Output of a DFT surrogate (not calculations):

[ML-r2SCAN+rVV10] tetragonal ordered Mg0.5Hg0.25Cd0.25S (I-42m): bulk modulus = 61 GPa
[ML-HSE06 hybrid DFT] YbIrO3 (Cmcm): predicted band gap = 1.5 eV
[ML-r2SCAN meta-GGA] orthorhombic HfO5Sn3 (Pcca), neutral vacancy on the oxygen sublattice (VO), oxygen-rich environment: formation energy = 4.6 eV
[ML-r2SCAN meta-GGA] glassy 60.9MgO-14.9Al2O3-24.1SiO2 (mol%) (remark: a learned potential made the glass): formation energy = -3.0 eV/atom
[ML-r2SCAN meta-GGA] a-Ti22.2Ga19.7O26.8N31.4 (remark: a learned potential made the glass): static dielectric constant = 24
[ML-r2SCAN+rVV10 with HSE06 band edges] orthorhombic MgMoO6S (P2_12_12), interstitial oxygen (O_{i}) (remark: further charges may be stable): transition level above valence band (+1/0) = 1.2 eV
[ML-r2SCAN with hybrid band edges] amorphous Ti0.6Al0.4O1.31N0.33/4H-SiC interface (remark: a learned potential made the glass; this method failed a lab check): electron barrier = -0.5 eV
[ML-r2SCAN with HSE06 band edges] tetragonal Ga2MgN4Si (I-42m), hafnium on the nitrogen site (HfN) (remark: further charges may be stable): transition level above valence band (0/-1) = 3.6 eV
[ML-r2SCAN meta-GGA] monoclinic BiGe7Pd15Sr2 (P2_1/m): bulk modulus = 122 GPa
[ML-r2SCAN+U] monoclinic CrO11Si4 (P2_1) (remark: without LO-TO splitting): highest zone-center phonon frequency = 1235 cm⁻¹
[ML-r2SCAN meta-GGA] trigonal Al2GeO12Ru3 (P31m): predicted band gap = 0.1 eV
[ML-r2SCAN meta-GGA] orthorhombic ordered Al18.5Ga10.5NiMo7 (Cmm2): plasma frequency = 1.9 eV
[an ML model of a dielectric-dependent hybrid + SOC] Sr0.5Pb0.5Hf0.75Sn0.25O3/PbZr0.25Sn0.75O3 on SrZrO3(001) (remark: this method failed a lab check): electron barrier from the first layer into the second = -0.9 eV
[ML-r2SCAN meta-GGA] orthorhombic bismuth cobaltite (BiCoO3) (Pnma), (010) slab, from the bulk band edges: ionization potential = 5.1 eV
[an ML model of a dielectric-dependent hybrid + SOC] CaHfO3/PbSnO3 on PbZr0.5Sn0.5O3(001) (remark: this method failed a lab check): hole barrier from the first layer into the second = -0.9 eV
[ML-r2SCAN+U and HSE06] rhombohedral CrO6Tm3 (R-3): electronic permittivity = 3.8
[ML-r2SCAN+U] orthorhombic AlFeO16Sr14 (Pmmm): mean electron effective mass = 0.6 electron masses
[ML-r2SCAN meta-GGA] Os dissolved in Ta at 500 K: free energy of segregation to grain boundaries = -0.4 eV
[ML-r2SCAN meta-GGA] ScRh3 deposited on AlN (10-10): interface energy = 1.6 J/m²
[ML-r2SCAN+rVV10] monoclinic ordered Ba3Sb0.5P1.5 (P2_1/m): predicted band gap = 0.8 eV
[ML-r2SCAN+rVV10] glassy Ge14Si5Te64S17 (remark: a learned potential made the glass): formation energy = 0.0 eV/atom
[ML-r2SCAN meta-GGA] triclinic O10P2Sn5 (P-1): hole mass = 2.3 m_e
[ML-r2SCAN meta-GGA] Ir dissolved in Ni at 550 K: free energy of segregation to grain boundaries = -0.2 eV
[ML-r2SCAN meta-GGA] orthorhombic Bi6CCr2Zr3 (Pnnm), (001) slab: surface energy = 0.3 J/m²